Within ML-HSE06, K2NaInF6 [No. 2] is found to have a predicted band gap of 7.71 eV.
Within ML-DD-RSH-CAM with spin-orbit coupling, CdZnSn2Sb4 [No. 82] is found to have a predicted band gap of 0.23 eV.
Li4MnH6Cl [C2/m] was studied in ML-HSE06, where its predicted band gap equals 2.85 eV.
ZnNi2Se3 [No. 9] was studied in ML-DD-r2SCANH with spin-orbit coupling, where its predicted band gap equals 1.01 eV.